Output of a DFT surrogate for possibly hypothetical materials:

Bi2Mo6Nb6Sb (Pmmm) was studied in ML-PBEsol, where its heat of formation equals -0.06 eV per atom.
Within ML-HSE06, OS3Y (Pbca) is found to have a heat of formation of -1.65 eV per atom.